Values estimated by a neural network for possibly hypothetical materials:

With ML-r2SCAN, we obtain for amorphous La69Zr16Si15 oxide (remark: a learned potential made the glass) a static dielectric constant of 22.6. Calculations on Sc<sub>3</sub>ZrON<sub>3</sub> (Pm-3m) with ML-PBEsol yield a bulk modulus of 228 GPa. Calculations on amorphous C71H17Si12 at 2.279 g/cm³ with ML-r²SCAN+rVV10 (remark: a learned potential made the glass) yield a formation energy of 0.40 eV/atom. Calculations on amorphous (PbO)<sub>0.837</sub>(Al<sub>2</sub>O<sub>3</sub>)<sub>0.163</sub> with ML-r²SCAN+rVV10 (remark: a learned potential made the glass) yield a formation energy of -1.80 eV/atom. Calculations on the magnesium copper molybdenum oxide Mg<sub>2</sub>Cu<sub>2</sub>MoO<sub>8</sub> (C2/c) with ML-r²SCAN+U yield a mean electron effective mass of 3.7 m_e. Calculations on the cobalt zirconium oxide Co<sub>2</sub>ZrO<sub>5</sub> (Cmc2<sub>1</sub>) with an ML model of an optimally tuned hybrid with spin-orbit coupling yield an estimated band gap of 2.80 eV. Calculations on MgCo<sub>2</sub>Ge<sub>3</sub>Pb<sub>3</sub>O<sub>12</sub> (P-1) with ML-HSE06 yield an electronic permittivity of 4.07. With ML-r2SCAN, we obtain for Ca<sub>5</sub>CoAg<sub>2</sub> intermetallic (Pbam) a plasma frequency of 2.28 eV. Calculations on the potassium nickel zirconium oxide K<sub>2</sub>Ni<sub>3</sub>ZrO<sub>8</sub> (C2/m) with ML-r²SCAN+U yield a mean electron effective mass of 3.0 m_e. Calculations on a neutral vacancy on the Se sublattice (V<sub>Se</sub>) in Y<sub>2</sub>AlSiSe<sub>4</sub> (P-3m1) (selenium-rich environment) with ML-HSE06 yield a formation energy of 3.85 eV. Calculations on amorphous Y41Si40Sr19 oxide with ML-r2SCAN (remark: a learned potential made the glass) yield a formation energy of -3.40 eV/atom. Calculations on bilayer TaSe3 with ML-r²SCAN+rVV10 (remark: this method failed a lab check) yield a work of separation of 0.381 J/m².